Q: What does ML-r2SCAN+rVV10 give for Sr2Zn2I7Br (P-6, #174)?
A: The enthalpy of formation is -1.32 eV per atom.

Task: estimate the ML-DFT (r2SCAN) result for CuPt9 (C2/m, #12).
Answer: enthalpy of formation -0.03 eV per atom

Task: estimate the ML-DFT (r2SCAN) result for LaCu2Zn2B (P4/mmm, #123).
Answer: enthalpy of formation -0.21 eV per atom

Q: What does ML-r2SCAN+rVV10 give for LiGaSe2 (Pnma, #62)?
A: The enthalpy of formation is -0.97 eV per atom.